Estimated by a model fitted to DFT

Formula, Theory, Work of separation [J/m²]
I4/mmm Rb2HgO2(001) on Pa-3 RuS2(100), estimated r²SCAN+rVV10, 0.31
P4/mmm CuAu(110) on Pm-3m LaPb3(111), estimated r²SCAN+rVV10, 1.94